Estimates, from a fitted model

CsYBPdF9 possesses an ML-estimated isotropic shear modulus of 17 GPa.